Machine-learning estimates:

Ca2NiH6 [I4/mmm], (211) surface by ML-r2SCAN => surface energy σ 0.73 J/m^2
O12Y4Zr3(01-2) [P-1, No. 2] by ML-r2SCAN => surface energy σ 1.05 J/m^2